ML-r2SCAN+rVV10 and r2SCAN predicts that Al2CuPoClO4 (Pna21) has a stiffness coefficient c66 of 32.1 GPa.
ML-r2SCAN+rVV10 gives Zr2Na2N4O11 (Cmc21) a stiffness coefficient c66 of 19.8 GPa.
ML-r2SCAN gives Zr2Ti4Mn5Al10Fe (C2) a stiffness coefficient c66 of 82.2 GPa.
ML-r2SCAN predicts that Sn2Ti2Sb2O9 (P1) has a stiffness coefficient c66 of 38.8 GPa.
ML-r2SCAN predicts that Ta5Te2 (I4/mmm) has a stiffness coefficient c66 of 87.9 GPa.
ML-r2SCAN predicts that Mn2SrAsN2 (P-1) has a stiffness coefficient c66 of 23.1 GPa.
ML-r2SCAN predicts that Al2Zn3Mg2 (C2/m) has a stiffness coefficient c66 of 24.7 GPa.
ML-r2SCAN predicts that Zn3Si10Pd35Au2 (Amm2) has a stiffness coefficient c66 of 66.7 GPa.
ML-r2SCAN+rVV10 gives Cd2SeTe (I-42d) a stiffness coefficient c66 of 18.8 GPa.
ML-r2SCAN predicts that Pd5Ag4 (I4/mmm) has a stiffness coefficient c66 of 22.4 GPa.
ML-r2SCAN+rVV10 predicts that B14H12CoN4O2 (C2/c) has a stiffness coefficient c66 of 13.9 GPa.
ML-r2SCAN predicts that ZnRu2Mn (P4/mmm) has a stiffness coefficient c66 of 125.0 GPa.